- Fm-3m Xe(110)/F-43m ZnTe(110): ML-r2SCAN+rVV10 with HSE06 band edges valence offset (film less substrate) -2.84 eV